Neural-network predictions (not simulated directly)

1. Ta2Rh2SnSi in Pm: ML-r²SCAN hole effective mass 0.82 m_0
2. K on AlGaN₂(0001̄): ML-r²SCAN with HSE06 band edges (remark: this method failed a lab check) Ec − EF at the interface 3.31 eV
3. Ta(110) on top of BaSO₄(001): ML-r²SCAN+rVV10 with HSE06 band edges Ec − EF at the interface 3.02 eV
4. AgAlS₂(101)/trigonal La₂O₃(0001) heterojunction: ML-r²SCAN+rVV10 with HSE06 band edges VBO (AgAlS₂ − La₂O₃) 1.17 eV
5. amorphous Ge–Sb–Te (6 at.% Ge, 5 at.% Sb and 89 at.% Te): an ML model of a learned potential mass density ρm 5.80 g/cm³
6. YSb on Si(001), with interfacial Al: ML-r²SCAN areal energy density of the interface 0.98 J/m^2
7. BeO(101̄0)/BaWO₄(001) heterojunction, fit 2: ML-r²SCAN+rVV10 with HSE06 band edges VBO (BeO − BaWO₄) 0.60 eV
8. PtS₂ monolayer on a Bi(0001) electrode: ML-r²SCAN+rVV10 with HSE06 band edges (remark: this method failed a lab check) Ec − EF at the interface 0.48 eV
9. YScCSe in F4̄3m, no. 216, paired Y-on-C and C-on-Y antisites, charge: 0: ML-r²SCAN defect formation energy E_form of a closely spaced antisite pair 8.13 eV
10. interface of HgₓMg₁₋ₓS (x = 0.6875) with In₀.₁₂₅Al₀.₃₁₂₅Ga₀.₅₆₂₅As, (001) orientation, at the in-plane lattice constant of GaAs₀.₆₈₇₅Sb₀.₃₁₂₅: ML-HSE06 + spin-orbit coupling (remark: this method failed a lab check) VBO (Hg₀.₆₈₇₅Mg₀.₃₁₂₅S − In₀.₁₂₅Al₀.₃₁₂₅Ga₀.₅₆₂₅As) -0.89 eV
11. RaSn(BO₃)₂ in P1, no. 1, Si atom occupying a B lattice site: ML-r²SCAN with HSE06 band edges (remark: further charges may be stable) acceptor ionization energy (0/-) 3.99 eV
12. zinc gold selenide ZnAuSe₄ in Pnnm, no. 58: ML-HSEsol static dielectric constant 15.1
13. Y₂TiO₄(CO₃) in C2, no. 5, T = 300 K: ML-r²SCAN κ_lat without phonon-isotope scattering 3.4 W m⁻¹ K⁻¹
14. P21/c NdSe2(100) on Fm-3m RbF(110): ML-r²SCAN+rVV10 with HSE06 band edges (remark: 4f levels left out) VBO (NdSe₂ − RbF) 4.62 eV
15. amorphous Mg₀.₄₁Ge₀.₃₆Al₀.₂₃Ox: an ML model of a learned potential mass density ρm 3.32 g/cm³
16. intermetallic Eu₈La in I4/mmm, no. 139, (301) surface: ML-r²SCAN workfunction 2.86 eV
17. Hf₉Ti₂GeN₁₂ in R3m, no. 160: ML-r²SCAN intrinsic resistivity at 300 K 51 uOhm cm
18. AuIr on amorphous SiO2: ML-r²SCAN (remark: a learned potential made the glass) ideal work of separation with unrelaxed surfaces 0.10 J/m^2
19. Al₅C₃N in P6₃mc, no. 186, S atom occupying a N lattice site: ML-HSE06 (remark: further charges may be stable) transition level ε(+/0) measured from the VBM 1.64 eV
20. amorphous zirconium aluminum oxynitride (Zr₀.₆₁Al₀.₃₉O₀.₉₉₉N₀.₅₃₈): ML-r²SCAN with HSE06's shift (remark: a learned potential made the glass; this method failed a lab check) estimated Tauc gap 3.54 eV
21. Pd(111) on SnO2(110) (rutile structure): ML-r²SCAN+rVV10 with HSE06 band edges Ec − EF at the interface 0.22 eV
22. Cu₃Au(111) on top of rutile-type TiO₂(101): ML-r²SCAN+rVV10 (remark: this method failed a lab check) work of separation W_sep 0.91 J/m^2
23. amorphous silicon yttrium magnesium oxynitride (Si₀.₆₃Y₀.₁₉Mg₀.₁₈O₁.₃₂N₀.₂₇): ML-r²SCAN (remark: a learned potential made the glass) estimated E_gap (incl. tail states) 3.80 eV
24. potassium thallium lanthanum oxide K₃TlLa₂O₆ in C2/m, no. 12, K self-interstitial, in the growth environment that most promotes this defect: ML-r²SCAN with HSE06 band edges (remark: further charges may be stable) formation energy with the Fermi level at midgap 1.86 eV
25. amorphous La₀.₃₇Te₀.₃₆Ba₀.₁₅Zr₀.₁₂Ox: ML-r²SCAN (remark: a learned potential made the glass) static dielectric constant ε0 17.1
26. Nb₃Ga on GaN(0001): ML-r²SCAN with HSE06 band edges (remark: this method failed a lab check) Ec − EF at the interface 0.68 eV
27. ordered TiV₂In₀.₅Ga₀.₅ in P4₂/mmc, no. 131: ML-r²SCAN estimated band gap 0.00 eV
28. interface of InₓGa₁₋ₓSb (x = 0.375) with Al₀.₄₃₇₅Ga₀.₅₆₂₅As₀.₆₂₅P₀.₃₇₅, (001) orientation, at the in-plane lattice constant of GaAs: ML-HSE06 + spin-orbit coupling (remark: this method failed a lab check) VBO (In₀.₃₇₅Ga₀.₆₂₅Sb − Al₀.₄₃₇₅Ga₀.₅₆₂₅As₀.₆₂₅P₀.₃₇₅) 1.63 eV
29. copper gallium sulfide CuGaS₂ in I4̄2d, no. 122, (110) surface: ML-r²SCAN+rVV10 ionization energy 5.52 eV
30. CsLiThTe3 in P4/mbm: ML-r²SCAN+rVV10 electron band mass 0.70 m_0
31. amorphous Si–Sb–Se–S (8 at.% Si, 9 at.% Sb, 30 at.% Se and 53 at.% S): ML-r²SCAN+D3 (remark: a learned potential made the glass) per-atom formation energy -0.13 eV per atom
32. amorphous ScLaAlOx (Sc:La:Al = 36:34:30): ML-r²SCAN (remark: a learned potential made the glass) static dielectric constant ε0 18.8